Compound; Space group; Case; Theory; Remark; Result
Fm-3m Co(111) on F-43m BAs(100), fit 2; -; -; ML-r²SCAN+rVV10 with HSE06 band edges; this method failed a lab check; φBn 1.39 eV
Fm-3m Al(111) on Pcca BiGaO3(001), fit 3; -; -; ML-r²SCAN+rVV10 with HSE06 band edges; this method failed a lab check; φBn 0.44 eV
In3Al deposited on a-ZrO2; -; -; ML-r²SCAN; "a learned potential made the glass; this method failed a lab check"; WF_eff 3.82 eV
Li2Pb2CuB4O10; C2/c; -; ML-r²SCAN; -; effective mass of holes 15.4 mₑ
Ce2ZrSe5; Pnma; -; ML-r²SCAN; -; mean linear CTE at room temperature 13.1 ×10⁻⁶ K⁻¹
HgCdS (68.75% Hg)/InAlP (25% In) on a (001) InP substrate; -; -; ML-HSE06 + SOC; this method failed a lab check; valence-band edge of Hg0.6875Cd0.3125S above that of In0.25Al0.75P -0.23 eV
Im-3m Na(100) on P63/mmc Ru(0001); -; -; ML-r²SCAN+rVV10; this method failed a lab check; work of separation 1.50 J/m2
bilayer of Pb3P2Se6; -; -; ML-r²SCAN+rVV10; this method failed a lab check; work of separation 0.299 J/m2
Nb2SiIr3I3O10; P4/nmm; -; ML-r²SCAN+rVV10; -; predicted E_gap 0.33 eV
Zr5Si3; P63/mcm; Si–Zr antisite pair, charge: 0; ML-r²SCAN; -; swap energy ΔE_swap for two nearby atoms 5.01 eV
AuBr(001) on a CuGaSe2(110) substrate; -; -; ML-r²SCAN+rVV10; this method failed a lab check; work of separation 0.19 J/m2
K4O(301); I41/amd; -; ML-r²SCAN+rVV10; -; surface energy γ 0.13 J/m2
NaCl(110) on SnO2(100); -; -; ML-r²SCAN+rVV10 with HSE06 band edges; -; valence-band edge of NaCl above that of SnO2 0.07 eV
glassy aluminum silicon tantalum oxynitride (Al0.49Si0.39Ta0.12O0.946N0.58); -; -; ML-r²SCAN; a learned potential made the glass; predicted band gap (tail states included) 2.83 eV
Ni3Se2(01-12)/Ag3AsSe3(11-20) stack; -; -; ML-r²SCAN+rVV10 with HSE06 band edges; this method failed a lab check; φBn 1.07 eV
Rh(001)/YAlO3(100) (orthorhombic perovskite structure); -; -; ML-r²SCAN+rVV10 with HSE06 band edges; -; φBn 3.70 eV